A fitted model's guesses.

We ran ML-r2SCAN+rVV10 on bilayer PbP2Se4 (remark: this method failed a lab check) and found that its work of separation is 0.268 J/m².
When a two-layer Zr₂PTe₂ slab is calculated with ML-r2SCAN+rVV10 (remark: this method failed a lab check), the work of separation is 0.361 J/m².
We ran ML-r2SCAN+rVV10 on a two-layer GeBi₂Se₄ slab (remark: this method failed a lab check) and found that its work of separation is 0.302 J/m².
We ran ML-r2SCAN+rVV10 on bilayer HfS2 (remark: this method failed a lab check) and found that its work of separation is 0.273 J/m².
We ran ML-r2SCAN+rVV10 on bilayer Ti2PTe2 (remark: this method failed a lab check) and found that its work of separation is 0.371 J/m².
When a two-layer SnAs₂S₄ slab is calculated with ML-r2SCAN+rVV10 (remark: this method failed a lab check), the work of separation is 0.297 J/m².
We ran ML-r2SCAN+rVV10 on bilayer V2LiS4 (remark: this method failed a lab check) and found that its work of separation is 0.379 J/m².
When a two-layer AlSe slab is calculated with ML-r2SCAN+rVV10 (remark: this method failed a lab check), the work of separation is 0.224 J/m².
When a two-layer Pt₂Se slab is calculated with ML-r2SCAN+rVV10 (remark: this method failed a lab check), the work of separation is 0.547 J/m².
When bilayer ScAgP2Se6 is calculated with ML-r2SCAN+rVV10 (remark: this method failed a lab check), the work of separation is 0.253 J/m².
We ran ML-r2SCAN+rVV10 on a two-layer AgCSO₃F₃ slab (remark: this method failed a lab check) and found that its work of separation is 0.147 J/m².
We ran ML-r2SCAN+rVV10 on a two-layer VO₂I slab (remark: this method failed a lab check) and found that its work of separation is 0.280 J/m².
When a two-layer NbTe₂ slab is calculated with ML-r2SCAN+rVV10 (remark: this method failed a lab check), the work of separation is 0.452 J/m².
We ran ML-r2SCAN+rVV10 on a two-layer CuBiCl slab (remark: this method failed a lab check) and found that its work of separation is 0.313 J/m².
We ran ML-r2SCAN+rVV10 on a two-layer VCl₃ slab (remark: this method failed a lab check) and found that its work of separation is 0.199 J/m².
When a two-layer ZrNI slab is calculated with ML-r2SCAN+rVV10 (remark: this method failed a lab check), the work of separation is 0.261 J/m².
When bilayer FeCoTe4 is calculated with ML-r2SCAN+rVV10 (remark: this method failed a lab check), the work of separation is 0.566 J/m².
When bilayer WAu2Se4 is calculated with ML-r2SCAN+rVV10 (remark: this method failed a lab check), the work of separation is 0.320 J/m².
When a two-layer HfTeS slab is calculated with ML-r2SCAN+rVV10 (remark: this method failed a lab check), the work of separation is 0.278 J/m².
We ran ML-r2SCAN+rVV10 on a two-layer ThSe₂Br₂ slab (remark: this method failed a lab check) and found that its work of separation is 0.217 J/m².
When bilayer HfOI is calculated with ML-r2SCAN+rVV10 (remark: this method failed a lab check), the work of separation is 0.275 J/m².
We ran ML-r2SCAN+rVV10 on a two-layer ScO(OH) slab (remark: this method failed a lab check) and found that its work of separation is 0.713 J/m².
When a two-layer SrO slab is calculated with ML-r2SCAN+rVV10 (remark: this method failed a lab check), the work of separation is 0.398 J/m².
We ran ML-r2SCAN+rVV10 on a two-layer CoI slab (remark: this method failed a lab check) and found that its work of separation is 0.259 J/m².
We ran ML-r2SCAN+rVV10 on a two-layer HfTiSe₄ slab (remark: this method failed a lab check) and found that its work of separation is 0.306 J/m².
When a two-layer BiS₂ slab is calculated with ML-r2SCAN+rVV10 (remark: this method failed a lab check), the work of separation is 0.374 J/m².
We ran ML-r2SCAN+rVV10 on a two-layer LaHCl slab (remark: this method failed a lab check) and found that its work of separation is 0.253 J/m².
When a two-layer TlSeTe₃ slab is calculated with ML-r2SCAN+rVV10 (remark: this method failed a lab check), the work of separation is 0.378 J/m².
When a two-layer TaNiTe₂ slab is calculated with ML-r2SCAN+rVV10 (remark: this method failed a lab check), the work of separation is 0.372 J/m².
We ran ML-r2SCAN+rVV10 on a two-layer TeO₂ slab (remark: this method failed a lab check) and found that its work of separation is 0.448 J/m².
When a two-layer RbTe slab is calculated with ML-r2SCAN+rVV10 (remark: this method failed a lab check), the work of separation is 0.261 J/m².
We ran ML-r2SCAN+rVV10 on a two-layer NbSiTe slab (remark: this method failed a lab check) and found that its work of separation is 0.403 J/m².